At the ML-HSE06+SOC level, the Ga0.4375Al0.5625As–Zn0.75Mg0.25S0.375Se0.5625Te0.0625 heterointerface (substrate: Ge(001)) (remark: this method failed a lab check) shows a VBM of Al0.5625Ga0.4375As relative to Zn0.75Mg0.25S0.375Se0.5625Te0.0625 of 0.9 eV.
At the ML-HSE06 hybrid DFT level, amorphous Si45Mg28Al27 oxide (remark: a learned potential made the glass) shows an estimated band gap including tail states of 5.4 eV.
At the ML-r²SCANh level, Ba7GeO8 [#225] shows a formation energy per atom of -2.5 eV/atom.
At the ML-r2SCAN meta-GGA level, non-crystalline (SiO2)0.856(Y2O3)0.07(MgO)0.075 (remark: a learned potential made the glass) shows an estimated band gap including tail states of 4.8 eV.